Within ML-r2SCAN, La₃Zr₂Sb₃₃Ru₄ in P4mm is found to have an interband ε2 at 1.5 eV of 33.1. LuPdIn in P6̄2m was studied in ML-r2SCAN, where its interband ε2 at 1.5 eV equals 20.5. SrPt₄Si in C2/m was studied in ML-r2SCAN, where its interband ε2 at 1.5 eV equals 28.0. AcMgCuMoPdAu in Pm was studied in ML-r2SCAN, where its interband ε2 at 1.5 eV equals 24.6. Y3Nb in Cmcm was studied in ML-r2SCAN, where its interband ε2 at 1.5 eV equals 25.8. Within ML-r2SCAN, Cu₅GaAl₂ in Cmmm is found to have an interband ε2 at 1.5 eV of 12.9. Within ML-r²SCAN+U, DyNiPtO₄ in P2₁/c is found to have an interband ε2 at 1.5 eV of 2.91. Within ML-r2SCAN, La2Ni4GeP3 in P-4m2 is found to have an interband ε2 at 1.5 eV of 14.5. Within ML-r2SCAN, La₄NiAg in F4̄3m is found to have an interband ε2 at 1.5 eV of 33.1. Ti₂Cu₄Zn₃ in P3̄m1 was studied in ML-r2SCAN, where its interband ε2 at 1.5 eV equals 21.2. Cu₅Au₂Zn in I4/mmm was studied in ML-r2SCAN, where its interband ε2 at 1.5 eV equals 4.30. Within ML-r2SCAN, RhSn₂Ge in Cmcm is found to have an interband ε2 at 1.5 eV of 35.9. Within ML-r²SCAN+rVV10, K₃SnBi₂ in Cmcm is found to have an interband ε2 at 1.5 eV of 8.1. SrNi₂P₄ in I4/mmm was studied in ML-r2SCAN, where its interband ε2 at 1.5 eV equals 11.9. Within ML-r2SCAN, La2RuAg2 in P212121 is found to have an interband ε2 at 1.5 eV of 27.2. ordered CuSiAs₀.₅P₁.₅ in R3̄m was studied in ML-r2SCAN, where its interband ε2 at 1.5 eV equals 5.29. TaBa₂ in P6₃/mmc was studied in ML-r²SCAN+rVV10, where its interband ε2 at 1.5 eV equals 16.1. Within ML-r2SCAN, Pt₃B in P6₃22 is found to have an interband ε2 at 1.5 eV of 22.7. MgRh₂Ga in Fm3̄m was studied in ML-r2SCAN, where its interband ε2 at 1.5 eV equals 15.0. Fe₄Co₄Ni₅ in I4/m was studied in ML-r2SCAN, where its interband ε2 at 1.5 eV equals 26.3. Hf₂V₃GeC₂ in P3̄m1 was studied in ML-r2SCAN, where its interband ε2 at 1.5 eV equals 28.5. Zr3Mo4 in I4/mmm was studied in ML-r2SCAN, where its interband ε2 at 1.5 eV equals 32.0. La₂InPt in Pmc2₁ was studied in ML-r2SCAN, where its interband ε2 at 1.5 eV equals 22.8. Within ML-r2SCAN, Zr₂Pd₃Ga₂ in C2/m is found to have an interband ε2 at 1.5 eV of 25.6.